Q: What does ML-PBEsol+U give for FeHfF6 (space group Immm)?
A: The static dielectric constant is 6.06.

Task: estimate the ML-DD-RSH-CAM result for N on O's site in Li12MnO7 (space group C2) (remark: further charges may be stable).
Answer: transition level above valence band (0/-1) 3.78 eV

Task: estimate the ML-r2SCAN meta-GGA result for a (001)-oriented GaPdNi<sub>2</sub> surface (space group P4/mmm).
Answer: surface energy 1.92 J/m2

Task: estimate the ML-HSE06 hybrid DFT result for Er2SnTe (space group I41/amd) (remark: 4f levels left out).
Answer: predicted band gap 0.00 eV

Task: estimate the ML-r2SCAN meta-GGA result for Zn<sub>3</sub>BN<sub>3</sub> (space group R3m).
Answer: shear modulus 47.3 GPa

Q: What does ML-r2SCAN meta-GGA give for a (001)-oriented W<sub>2</sub>P<sub>3</sub> surface (space group Pnma)?
A: The adsorption energy of N by r2SCAN is -0.54 eV.

Q: What does ML-r2SCAN meta-GGA give for Pt<sub>3</sub>Ni<sub>2</sub>MnS<sub>8</sub> (space group P-1)?
A: The bulk modulus is 91 GPa.

Task: estimate the ML-r²SCAN+U result for Ni2AlSbO6 (space group P1).
Answer: hole mass 6.5 m_e